Values estimated by a neural network for possibly hypothetical materials (not simulated directly):

crystal  space group  method  predicted absorption onset relative to the band gap [eV]
monoclinic Rb5Tl7In2F18  Cc  ML-r2SCAN shifted to the HSE06 gap  0.09
rhombohedral BaInAlSe4  R-3m  ML-r2SCAN+rVV10 shifted to the HSE06 gap  0.42
orthorhombic SrAg4GeMoS8  I222  ML-r2SCAN shifted to the HSE06 gap  0.42
triclinic C20H13ClF2S  P-1  ML-r2SCAN+rVV10 shifted to the HSE06 gap  0.05